# Neural-network predictions for real and hypothetical materials (not simulated directly)

Within an ML model of a dielectric-dependent hybrid with spin–orbit coupling, the junction between K$_{0.5}$Na$_{0.5}$Ta$_{0.75}$Nb$_{0.25}$O$_{3}$ and SrSnO$_{3}$ on SrTiO$_{3}$(001) (remark: this method failed a lab check) is found to have a valence band lineup (first layer measured from the second layer) of 0.5 eV.

Within ML-r²SCAN+rVV10, berlinite-structured AlPO$_{4}$ (10−12) with a Ru (0001) overlayer (remark: this method failed a lab check) is found to have an interfacial work of separation of 1.0 J m-2.

Within ML-HSE06 with spin–orbit coupling, GaAs/Ge0.9375Si0.0625 on In0.625Al0.375P(001) (remark: this method failed a lab check) is found to have a conduction band lineup (second layer measured from the first layer) of 0.0 eV.

Within ML-r²SCAN, a CoRh gate on a-HfSiO$_{4}$ (remark: a learned potential made the glass; this method failed a lab check) is found to have a metal gate effective work function of 4.9 eV.

BaNbO2N [Pm] was studied in ML-r²SCAN, where its enthalpy of formation equals -2.5 eV per atom.

a HfMg gate on a-ZrO$_{2}$ was studied in ML-r²SCAN (remark: a learned potential made the glass; this method failed a lab check), where its metal gate effective work function equals 3.6 eV.

Within ML-r²SCAN, La$_{3}$ONS$_{2}$ [C2/m, no. 12] (remark: without LO-TO splitting) is found to have a highest Γ-point phonon frequency of 535 cm-1.

CaHfN$_{2}$ [I4$_{1}$/amd, no. 141] was studied in ML-r²SCAN, without spin-orbit coupling, averaged at 300 K, over all directions, where its average effective mass of holes equals 0.5 m0.